A fitted model's guesses for known or invented materials

amorphous AlTeSe (atomic ratio Al:Te:Se = 13:33:54) was studied in ML-r2SCAN+rVV10 (remark: a learned potential made the glass), where its mean bond length ⟨d⟩ equals 2.50 Å.